These calculated values have been blurred a little, so none is exact

{"formula": "4H-SiC", "case": "nearest-neighbour pair of the O_C substitutional defect and B occupying one Si site", "xc": "approximate HSE06", "binding energy, neutral complex from neutral partners [eV]": 3.9}
{"formula": "silicon", "case": "Au_Si-B_Si pair", "xc": "approximate HSE06", "stabilization energy of the pair in Au_Si(0) + B_Si(-1) → Au_Si–B_Si(-1) [eV]": -0.12}